Crystal  Space group  Case  Method  Remark  Result
glassy Ta26C74 (density 2.861 g/cm³)  -  -  ML-r2SCAN+rVV10  a learned potential made the glass  E 414 GPa
MnVO4  Cmcm, No. 63  (010) facet, from the bulk band edges  ML-HSE06  -  ionization potential 8.63 eV
tetragonal Nb5Se4(110) grown on rhombohedral YOF(0001)  -  -  ML-r2SCAN+rVV10  this method failed a lab check  work of separation 0.43 J/m²
tetragonal Fe2B(101) grown on orthorhombic PtO2(100), lattice match 2  -  -  ML-r2SCAN+rVV10  this method failed a lab check  work of separation 3.73 J/m²
LaxY1−xLuO3 (x = 0.5)/BaxSr1−xTiO3 (x = 0.5) heterostructure, strained to Ca0.5Pb0.5ZrO3 (001)  -  -  an ML model of a dielectric-dependent hybrid + spin-orbit coupling  this method failed a lab check  conduction band discontinuity ΔE_c (positive if higher in the second layer) -3.37 eV
CaFe2Ga  Pmma, No. 51  (001) facet  ML-r2SCAN  -  work function Φ 3.11 eV
OsTa on an amorphous HfSiO4 substrate  -  -  ML-r2SCAN  a learned potential made the glass  work of separation W_sep without relaxation 2.22 J/m²
ZrPbNiAu2  C2/m, No. 12  -  ML-r2SCAN  -  formation enthalpy -0.33 eV atom⁻¹
YIr2/In2AsP(001) metal-semiconductor junction  -  -  ML-r2SCAN  -  interfacial energy γ 0.24 J/m²
Si1−xGex (x = 0.5)/Zn0.375Cd0.25Mg0.375S heterostructure, strained to GaAs (001)  -  -  ML-HSE06 + spin-orbit coupling  this method failed a lab check  valence band discontinuity ΔE_v (positive if higher in the first layer) 2.03 eV
Gd2Mg5O8  I4/mmm, No. 139  -  ML-HSE06  -  predicted E_g 4.53 eV
LaCoRhIr3  P-6m2  -  ML-r2SCAN  -  modulus of rigidity (G) 83 GPa
NaTaxNb1−xO3 (x = 0.5)/NaSbO3 heterostructure, strained to NdScO3 (001)  -  -  an ML model of a dielectric-dependent hybrid + spin-orbit coupling  this method failed a lab check  valence band discontinuity ΔE_v (positive if higher in the first layer) 0.52 eV
tetragonal TiAl3(101) on top of rhombohedral GeTe(11-20)  -  -  ML-r2SCAN+rVV10 with HSE06 band edges  this method failed a lab check  n-type barrier height 0.52 eV
Al0.3125Ga0.6875As/In0.1875Ga0.8125As on AlAs0.6875P0.3125(001)  -  -  ML-HSE06 + spin-orbit coupling  this method failed a lab check  conduction band discontinuity ΔE_c (positive if higher in the second layer) -0.44 eV
NiAuF6  R-3  -  ML-r2SCAN+U  -  electron band mass 3.9 m_0
Sc2AlC  P63/mmc  -  ML-r2SCAN  -  average linear thermal expansion coefficient at 300 K 9.9 ×10⁻⁶ K⁻¹
ZnInAlTe3S  P1, No. 1  -  ML-r2SCAN and r2SCAN+rVV10  -  static k value 10.4
Cmcm Hf3AlN(001) on P4/nmm TmOI(001)  -  -  ML-r2SCAN+rVV10 with HSE06 band edges  this method failed a lab check; 4f levels left out  n-type barrier height 0.58 eV
Rb2CuO2  C2/m, No. 12  (20-1) facet, from the bulk band edges  ML-r2SCAN  -  ionization potential 2.09 eV
Si1−xGex (x = 0.40625)/MgS heterostructure, strained to ZnS0.875Se0.125 (001)  -  -  ML-HSE06 + spin-orbit coupling  this method failed a lab check  valence band discontinuity ΔE_v (positive if higher in the first layer) 2.44 eV
Ge3Ru  Immm  (012) surface  ML-LDA  -  work function Φ 4.70 eV
Li6MnO4  Pnma, No. 62  (100) facet  ML-r2SCAN  -  E_surf 0.78 J/m²
amorphous Hf0.6In0.4S1.8 on Si  -  -  ML-r2SCAN with hybrid band edges  a learned potential made the glass; this method failed a lab check  conduction band discontinuity ΔE_c (positive if higher in the insulator) 0.88 eV
SrHfO3/PbZr0.5Sn0.5O3 on Y0.5Bi0.5LuO3(001)  -  -  an ML model of a dielectric-dependent hybrid + spin-orbit coupling  this method failed a lab check  valence band discontinuity ΔE_v (positive if higher in the first layer) -1.01 eV
Sc6Se2S  P21/c  -  ML-r2SCAN  -  resistivity ρ at 300 K 185 uOhm cm
amorphous As35Si14Se51  -  -  ML-r2SCAN+D3  a learned potential made the glass  formation energy per atom -0.15 eV atom⁻¹
CuAsSe4  P-1, No. 2  -  ML-r2SCAN+rVV10  -  formation enthalpy -0.05 eV atom⁻¹
NiPt15Si8  I-4m2, No. 119  -  ML-r2SCAN  -  plasma frequency 3.69 eV
HfSi  P2_13, No. 198  (110) facet  ML-r2SCAN  -  work function Φ 4.49 eV
glassy 55SnO2·24SiO2·21WO3  -  -  ML-r2SCAN+rVV10  a learned potential made the glass  gravimetric density 5.40 g/cc
Ba7Ge3O11  P2_1, No. 4  -  ML-r2SCAN  -  electron band mass 2.17 m_0